Estimates, from a fitted model

# ML-estimated resistivity [μΩ cm]; ML-estimated bulk modulus [gigapascals]
Eu3Sn13Ir4 110 86
ReP 50 239
WLu 39 121
Nb3Ge4Pd4 130 170
Zn2NdMg2 32 51
CsB10 32 141
LaGa0.2Si1.8 59 78
CsOs2Se6 280 30.9
Ti2Mg2Si3 58 97
Mo0.9Ta0.1 7.4 259
Cu7F4 23 91
GaGe3Pd2 42 117
NdAl0.9Si1.1 58 88
Fe1.023P0.01Sb0.99 240 90
B2NiC (space group R-3m) 33 234
Gd2Ir16Pd7 28 250